Predictions of a model fitted to DFT for materials that may not exist (not simulated directly):

## Na<sub>3</sub>BaB<sub>5</sub>O<sub>10</sub> in P-1, No. 2
ML-r2SCAN + spin-orbit coupling results
linear-in-k valence-band spin-splitting parameter: 0.000 eV Å

## indium monoxide in Immm, No. 71
ML-r2SCAN + spin-orbit coupling results
linear-in-k valence-band spin-splitting parameter: 0.000 eV Å

## Sr<sub>23</sub>CaIn<sub>7</sub>P<sub>23</sub> (strontium calcium indium phosphide) in Pnma, No. 62
ML-r2SCAN + spin-orbit coupling results
linear-in-k valence-band spin-splitting parameter: 0.000 eV Å

## Li<sub>2</sub>PbSiSe<sub>2</sub>S<sub>2</sub> in C2, No. 5
ML-r2SCAN + spin-orbit coupling results
linear-in-k valence-band spin-splitting parameter: 0.202 eV Å

## As<sub>3</sub>Au<sub>2</sub>BrF<sub>18</sub> in R-3m, No. 166
ML-r2SCAN + spin-orbit coupling results
linear-in-k valence-band spin-splitting parameter: 0.000 eV Å

## K<sub>12</sub>Y<sub>3</sub>LuF<sub>24</sub> (potassium yttrium lutetium fluoride) in I4/m, No. 87
ML-r2SCAN + spin-orbit coupling results
linear-in-k valence-band spin-splitting parameter: 0.000 eV Å

## Li<sub>2</sub>GdReN<sub>4</sub> (lithium gadolinium rhenium nitride) in Pmn2<sub>1</sub>, No. 31
ML-r2SCAN + spin-orbit coupling results
linear-in-k valence-band spin-splitting parameter: 0.082 eV Å

## Th<sub>4</sub>(BO<sub>3</sub>)<sub>2</sub>(TeO<sub>4</sub>) in P-1, No. 2
ML-r2SCAN + spin-orbit coupling results
linear-in-k valence-band spin-splitting parameter: 0.000 eV Å

## Zr<sub>3</sub>SnO<sub>7</sub> (zirconium tin oxide) in P2<sub>1</sub>/m, No. 11
ML-r2SCAN + spin-orbit coupling results
linear-in-k valence-band spin-splitting parameter: 0.000 eV Å

## NaScMo3S2O15 in Fdd2
ML-r2SCAN + spin-orbit coupling results
linear-in-k valence-band spin-splitting parameter: 0.060 eV Å

## KAuThTe<sub>3</sub> (potassium gold thorium telluride) in C2/m, No. 12
ML-r2SCAN + spin-orbit coupling results
linear-in-k valence-band spin-splitting parameter: 0.000 eV Å

## SrTiSiO<sub>5</sub> in P2<sub>1</sub>/c, No. 14
ML-r2SCAN + spin-orbit coupling results
linear-in-k valence-band spin-splitting parameter: 0.000 eV Å

## CaB<sub>9</sub>C in R-3m, No. 166
ML-r2SCAN + spin-orbit coupling results
linear-in-k valence-band spin-splitting parameter: 0.000 eV Å

## CsLaZnS<sub>3</sub> (cesium lanthanum zinc sulfide) in Cmcm, No. 63
ML-r2SCAN + spin-orbit coupling results
linear-in-k valence-band spin-splitting parameter: 0.000 eV Å

## SrYCuSe<sub>3</sub> (strontium yttrium copper selenide) in Cmcm, No. 63
ML-r2SCAN + spin-orbit coupling results
linear-in-k valence-band spin-splitting parameter: 0.000 eV Å

## Rb<sub>2</sub>HI in R-3m, No. 166
ML-r2SCAN + spin-orbit coupling results
linear-in-k valence-band spin-splitting parameter: 0.000 eV Å

## Be<sub>2</sub>AlGaF<sub>10</sub> (beryllium aluminum gallium fluoride) in P6<sub>3</sub>mc, No. 186
ML-r2SCAN + spin-orbit coupling results
linear-in-k valence-band spin-splitting parameter: 0.036 eV Å

## Bi3ErTe6 in Cmc21
ML-r2SCAN + spin-orbit coupling results
linear-in-k valence-band spin-splitting parameter: 0.670 eV Å

## RbNa<sub>2</sub>AcLa<sub>2</sub>SeS<sub>5</sub> in P-1, No. 2
ML-r2SCAN + spin-orbit coupling results
linear-in-k valence-band spin-splitting parameter: 0.000 eV Å

## FrCs<sub>4</sub>Br<sub>5</sub> (francium cesium bromide) in C2/m, No. 12
ML-r2SCAN + spin-orbit coupling results
linear-in-k valence-band spin-splitting parameter: 0.000 eV Å

## Na<sub>5</sub>TaO<sub>5</sub> (sodium tantalum oxide) in C2/c, No. 15
ML-r2SCAN + spin-orbit coupling results
linear-in-k valence-band spin-splitting parameter: 0.000 eV Å

## Yb<sub>6</sub>Sn<sub>2</sub>C<sub>4</sub>O<sub>21</sub> in P2<sub>1</sub>/c, No. 14
ML-r2SCAN + spin-orbit coupling results
linear-in-k valence-band spin-splitting parameter: 0.000 eV Å

## Rb<sub>2</sub>PbP<sub>2</sub>O<sub>7</sub> in R-3, No. 148
ML-r2SCAN + spin-orbit coupling results
linear-in-k valence-band spin-splitting parameter: 0.000 eV Å

## C7H3Cl2PO4 in P-1
ML-r2SCAN + spin-orbit coupling results
linear-in-k valence-band spin-splitting parameter: 0.000 eV Å

## C18H22Br2O4 in P-1
ML-r2SCAN + spin-orbit coupling results
linear-in-k valence-band spin-splitting parameter: 0.000 eV Å

## C20H18I2N2O6Rh in P-1
ML-r2SCAN + spin-orbit coupling results
linear-in-k valence-band spin-splitting parameter: 0.000 eV Å

## Sr<sub>4</sub>SnSe<sub>5</sub> (strontium tin selenide) in I4, No. 79
ML-r2SCAN + spin-orbit coupling results
linear-in-k valence-band spin-splitting parameter: 0.122 eV Å

## AgAs<sub>4</sub>O<sub>6</sub>At in P6/mmm, No. 191
ML-r2SCAN + spin-orbit coupling results
linear-in-k valence-band spin-splitting parameter: 0.000 eV Å

## CuGaAl<sub>2</sub>S<sub>5</sub> (copper gallium aluminum sulfide) in C2, No. 5
ML-r2SCAN + spin-orbit coupling results
linear-in-k valence-band spin-splitting parameter: 0.069 eV Å

## Na<sub>6</sub>Si<sub>2</sub>Se<sub>7</sub> in C2/c, No. 15
ML-r2SCAN + spin-orbit coupling results
linear-in-k valence-band spin-splitting parameter: 0.000 eV Å

## Cs<sub>2</sub>AgLaBr<sub>6</sub> (cesium silver lanthanum bromide) in Fm-3m, No. 225
ML-r2SCAN + spin-orbit coupling results
linear-in-k valence-band spin-splitting parameter: 0.000 eV Å

## C24H28As2O6 in P-1
ML-r2SCAN + spin-orbit coupling results
linear-in-k valence-band spin-splitting parameter: 0.000 eV Å